GeNb(PO4)3 (space group R3c), (10-10) surface by ML-r²SCAN => ionization energy 8.51 eV
AgMgGaSe3 (space group Cc, #9) by ML-r²SCAN and r²SCAN+rVV10 => electronic permittivity 6.20
ML MoS2/Bi(0001) by ML-r²SCAN+rVV10 with HSE06 band edges (remark: this method failed a lab check) => electron barrier 0.18 eV
Ba3MgNb2O9 (barium magnesium niobate) (space group P63/mmc, #194), vacant niobium site (Va_Nb), in the growth limit that most favours this defect by ML-r²SCAN with HSE06 band edges (remark: further charges may be stable) => formation energy with Fermi level in mid gap 2.85 eV
Rb3CePu2S6 (space group C2/m) by ML-r²SCAN+rVV10 => hole mass 28.4 m_e
Cs3OsO5 (space group Cmcm, #63) by ML-r²SCAN+rVV10 => hole mass 23.9 m_e
(121) Ca4CdO5 surface (space group I4/m, #87) by ML-RPBE => adsorption energy of H by RPBE 0.47 eV
stack with a mixed oxide of tantalum (75%) and dysprosium (25%) between amorphous SiO2 and amorphous HfO2 by ML-r²SCAN (remark: a learned potential made the glass; this method failed a lab check; the HfO2 is largely crystalline) => threshold shift -0.148 V
DyCoO3 (dysprosium cobaltite) (space group Pnma, #62), at T = 300 K by ML-r²SCAN+U => isotopically pure lattice thermal conductivity 10.7 W/(m K)
ZrSi64 (space group Cmmm) by ML-r²SCAN => predicted band gap 0.31 eV
non-crystalline (Ga2O3)0.587(HfO2)0.413 by ML-r²SCAN+rVV10 (remark: a learned potential made the glass) => Young's modulus 122 GPa
SSeCl2 (space group Pca21), (320) surface by ML-r²SCAN+rVV10 => surface energy 0.15 J/m2
MoOS (space group Cmc21), S on Mo's site by ML-r²SCAN+rVV10 with HSE06 band edges (remark: further charges may be stable) => transition level above valence band (0/-1) 0.85 eV
non-crystalline (Nb2O5)0.299(CaO)0.429(BaO)0.273 by ML-r²SCAN with HSE06's shift (remark: a learned potential made the glass; this method failed a lab check) => predicted Tauc gap 4.79 eV
film of PtSb on a-HfSiO4 by ML-r²SCAN (remark: a learned potential made the glass) => unrelaxed work of separation 0.10 J/m²
tetragonal CuAl2(211) on a perovskite GdScO3(100) substrate by ML-r²SCAN+rVV10 with HSE06 band edges (remark: this method failed a lab check; 4f levels left out) => electron barrier 2.01 eV
antifluorite Be2C(111)/orthorhombic SrV2O6(001) heterojunction, lattice match 3 by ML-r²SCAN+rVV10 with HSE06 band edges => valence offset (film less substrate) 3.64 eV
(01-18) LaPt2Zn surface (space group R-3m, #166) by ML-r²SCAN => work function 3.52 eV
non-crystalline Si13B82P5 (at.%) by ML-r²SCAN (remark: a learned potential made the glass) => formation energy 0.09 eV/atom
Na3Hg2F8 (space group C2/m, #12) by ML-r²SCAN => shear modulus 12.2 GPa
(010) Mo3C surface (space group Cmcm, #63) by an ML model of the study of adsorption in HSE06+D4 (starting from r²SCAN's structures) => adsorption energy of C by HSE06+D4 0.71 eV
crystalline OsC on amorphous HfO2 by ML-r²SCAN (remark: a learned potential made the glass) => unrelaxed work of separation 1.78 J/m²
Sr3Ca3Y4F24 (space group P-1, #2) by ML-r²SCAN (remark: without LO-TO splitting) => top optical phonon 470 cm-1
Mg4ZnGaCu (space group R-3m, #166) by ML-r²SCAN => predicted band gap 0.00 eV